Surrogate-model predictions

- polar orthorhombic HfO2, complex of substitutional N on the O site and the Be interstitial at nearest-neighbour separation: ML-estimated HSE06 energy gain upon N_O(-1) + Be_i(+2) → N_O–Be_i(+1) 1.1 eV